This document contains no calculations or measurements, only machine-learned estimates of what each named method would give. Some random noise has been added.

Entry for Cu(111) deposited over S at 1.9 atoms per nm² on N-ended TaN(0001) (tungsten carbide structure) (remark: this method has passed no lab check, and failed one on pairs that react): ML-r2SCAN+rVV10 film-substrate work of separation (including relaxation, with the impurity remaining on the surface where it is more stable) = 1.72 J/m².
According to ML-r2SCAN, the relaxed separation energy per unit area for the Au(001)/V-ended VB2(0001) (aluminium diboride structure) interface with C at 6.5 atoms per nm² (remark: not checked against measurements) equals 2.2 J/m².
For the relaxed work of adhesion for the interface between Re(0001) and wurtzite-type AlN(11-20) containing S at 1/4 monolayer coverage (remark: this method failed its lab check), the ML-r2SCAN+rVV10 value is about 0.62 J/m².
Property: relaxed work of separation; system: Ta(110) deposited over 8.7 atoms/nm² of Cl on fluorite-type SrF2(111) (remark: this method failed a lab check: a work of adhesion's change between two substrates); ML-r2SCAN+rVV10 value: about 0.4 J/m2.
We report the ML-r2SCAN relaxed interfacial work of separation for MgO(110) (rock salt structure) covered first with 4.0e14 H atoms per square centimetre and then with Pd(001) (remark: not checked against measurements) as about 1.62 J/m2.
At the ML-r2SCAN level, the work of separation for the Pt(001)/C54-type TiSi2(001) boundary decorated with H at a coverage of 1.07 ML (remark: not checked against measurements) is 2.3 J/m².
The ML-r2SCAN+rVV10 functional places the interfacial work of separation for the Re(0001)/TaN-ended ε-TaN-type TaN(11-21) interface after the addition of N at a coverage of 1/4 ML (remark: this method has passed no lab check, and failed one on pairs that react) at 3.5 J/m2.
Modelling Cu(111) on Ta-ended ε-Fe2N-type Ta2N(0001) with 1/3 ML of F between them (remark: not checked against measurements) with ML-r2SCAN, one finds that the relaxed work of separation is 1.4 J/m².
Note that the ML-r2SCAN+rVV10 work of separation after relaxation for Pt(111) on TiO2(110) (rutile structure) with 14.4 atoms/nm² of O trapped beneath the film (remark: this method failed a lab check: a work of adhesion's change between two substrates) is about 0.4 J/m2.
ML-r2SCAN predicts the impurity-modified work of separation for Pb(111) in contact with YF3(111) (β-YF3 structure) across an interface containing Cl at an areal density of 4.2 nm^-2 (remark: not checked against measurements) to be 0.39 J/m².
With ML-r2SCAN, the interfacial work of separation (both surfaces relaxed, impurity retained by the one that binds it more strongly) for an overlayer of NiAl(110) on N-ended TaN(10-12) (tungsten carbide structure) with 5.8 F atoms per square nanometre at the buried interface (remark: not checked against measurements) is 0.39 J/m².
For CoAl(110) on rock salt-type TiC(001) with a sheet density of 1.2e15 B atoms per cm² trapped beneath the film (remark: this method has passed no lab check, and failed one on pairs that react), the relaxed separation work expected from ML-r2SCAN+rVV10 is 3.94 J/m².
The entry for the Cu(111)-on-Sr-ended SrZrO3(101) (orthorhombic perovskite structure) interface carrying Cr at 3.0 atoms per nm² (remark: this method failed a lab check: a work of adhesion's change between two substrates) records the ML-r2SCAN+rVV10 interfacial work of separation (both surfaces relaxed, impurity retained by the one that binds it more strongly) as about 0.93 J/m2.
Entry for Cu(001) on W5Si3-type W5Si3(101) with 13.5 C atoms per square nanometre trapped beneath the film (remark: not checked against measurements): ML-r2SCAN impurity-modified work of separation = about 1.81 J/m2.
For the RuAl(110)/ScB2(10-11) (aluminium diboride structure) stack with 4.8 atoms/nm² of B between the layers (remark: this method has passed no lab check, and failed one on pairs that react), we find the ML-r2SCAN+rVV10 relaxed film-substrate work of separation to be about 3.9 J/m².
